Formula & Method & Remark & Density [g/cm³] \\
\hline
amorphous Ge23Te45S32 & ML-r2SCAN+rVV10 & a learned potential made the glass & 4.38 \\
non-crystalline LaAlYON (23.8 at.% La, 10.2 at.% Al, 8.5 at.% Y, 45.5 at.% O and 12.1 at.% N) & ML-r2SCAN+rVV10 & a learned potential made the glass & 5.47 \\
amorphous In55Sn32Se13 oxide & ML-r2SCAN+rVV10 & a learned potential made the glass & 6.48 \\
a-Ni-B-Cu (21 at.% B and 12 at.% Cu, balance Ni) & ML-DFT (r2SCAN) & a learned potential made the glass & 8.42 \\
non-crystalline P-Lu-O (cation ratio P:Lu = 80:20) & ML-r2SCAN+rVV10 & a learned potential made the glass & 3.43 \\
non-crystalline lithium silicon aluminum oxide (Li$_{0.41}$Si$_{0.3}$Al$_{0.29}$O$_{1.24}$) & ML-r2SCAN+rVV10 & a learned potential made the glass & 2.49 \\
non-crystalline Te-Ge-Sb (20 at.% Ge and 18 at.% Sb, balance Te) & ML-r2SCAN+rVV10 & a learned potential made the glass & 5.68 \\
amorphous Ge33As31S21Si15 & ML-r2SCAN+rVV10 & a learned potential made the glass & 4.00 \\